Machine-learning estimates, not calculations

| Crystal | Functional | Remark | Work of separation W_sep [J/m2] |
|---|---|---|---|
| orthorhombic platinum silicide (100) on a cubic dititanium carbide (111) substrate | estimated r2SCAN+rVV10 | - | 4.53 |
| hexagonal tungsten mononitride (0001) on a monoclinic niobium ditelluride (20-1) substrate | estimated r2SCAN+rVV10 | - | 1.89 |
| trigonal hafnium ditelluride (0001) on a monoclinic zinc tungstate (010) substrate | estimated r2SCAN+rVV10 | this method failed a lab check: work of separation | 0.34 |
| hexagonal gallium nitride (11-20) on an orthorhombic indium monosulfide (100) substrate | estimated r2SCAN+rVV10 | - | 0.79 |
| β-Mo2N(100) on a silicon carbide (110) [F-43m] substrate | estimated r2SCAN+rVV10 | this method failed a lab check: work of separation | 3.03 |
| orthorhombic Pt2Ge3(201) on a cubic cesium hexachloroplatinate (110) substrate | estimated r2SCAN+rVV10 | this method failed a lab check: work of separation | 0.44 |
| P6/mmm FeSn(10-10) on Im-3m W(100) | estimated r2SCAN+rVV10 | - | 3.6 |
| orthorhombic yttrium monosilicide (001) on a cubic ZrRh3(110) substrate | estimated r2SCAN+rVV10 | - | 4.21 |
| α-MoB(001) on a bcc lithium(111) substrate | estimated r2SCAN+rVV10 | - | 2.27 |
| cubic gallium nitride (110) on a monoclinic lanthanum disilicate (011) substrate | estimated r2SCAN+rVV10 | - | 0.99 |
| monoclinic Pt3Si(10-1) on a cubic strontium titanate (110) substrate | estimated r2SCAN+rVV10 | this method failed a lab check: work of separation | 1.44 |
| Im-3m K(110) on I4/mmm Ba2HfS4(110) | estimated r2SCAN+rVV10 | this method failed a lab check: work of separation | 0.61 |
| tetragonal molybdenum dioxide (101) on an orthorhombic cesium peroxide (011) substrate | estimated r2SCAN+rVV10 | this method failed a lab check: work of separation | 0.54 |
| hexagonal vanadium diboride (10-11) on a marcasite-type nickel diantimonide (010) substrate | estimated r2SCAN+rVV10 | - | 1.35 |
| L12 HfIr3(100) on a tetragonal Si3Ge(110) [diamond structure (100)] substrate | estimated r2SCAN+rVV10 | this method failed a lab check: work of separation | 5.27 |
| Fm-3m Rh(111) on I4/mcm Co2B(110) | estimated r2SCAN+rVV10 | - | 4.84 |
| osmium(0001) on Ta-terminated CuAl2-structured ditantalum boride (001) | estimated r2SCAN+rVV10 | this method has passed no lab check, and failed one on pairs that react | 6.03 |
| pyrite-type palladium diantimonide (111) on a cubic MgAg(110) substrate | estimated r2SCAN+rVV10 | - | 1.92 |
| hexagonal technetium(10-11) on a hexagonal vanadium diboride (10-11) substrate | estimated r2SCAN+rVV10 | - | 4.61 |
| platinum(111) on anti-CdI2-structured tantalum hemicarbide (01−11) | estimated r2SCAN+rVV10 | this method has passed no lab check, and failed one on pairs that react | 4.69 |
| hexagonal manganese antimonide (10-10) on an orthorhombic scandium monogermanide (111) substrate | estimated r2SCAN+rVV10 | - | 1.56 |
| titanium dioxide (101) [I41/amd] on a monoclinic scandium disilicate (110) substrate | estimated r2SCAN+rVV10 | - | 1.19 |
| fcc aluminum(100) on a cubic tetrairon nitride (111) substrate | estimated r2SCAN+rVV10 | - | 3.82 |
| P3121 IrGe4(0001) on P63/mmc Nb4AlC3(0001) | estimated r2SCAN+rVV10 | - | 3.99 |
| Rh(111) on TiO2(101) (anatase structure) | estimated r2SCAN+rVV10 | this method failed a lab check: a work of adhesion's change between two substrates | 1.2 |
| cubic dysprosium dihydride (110) on a ferroelectric orthorhombic hafnium oxide (100) substrate | estimated r2SCAN+rVV10 | this method failed a lab check: work of separation | 1.55 |
| orthorhombic Cu3Sn(001) on a hexagonal PtSn(10-10) substrate | estimated r2SCAN+rVV10 | - | 2.24 |
| grossite calcium dialuminate (100) on a monoclinic zinc metasilicate (100) substrate | estimated r2SCAN+rVV10 | - | 1.63 |
| rhombohedral copper aluminum oxide (01-12) on a cubic zinc selenide (110) substrate | estimated r2SCAN+rVV10 | - | 0.42 |
| cubic indium antimonide (100) on a rock-salt lithium hydride (100) substrate | estimated r2SCAN+rVV10 | - | 0.39 |
| orthorhombic barium metasilicate (001) on an orthorhombic magnesium tetraboride (001) substrate | estimated r2SCAN+rVV10 | - | 1.41 |
| tetragonal Zr3Te(110) on a bcc niobium(110) substrate | estimated r2SCAN+rVV10 | - | 3.81 |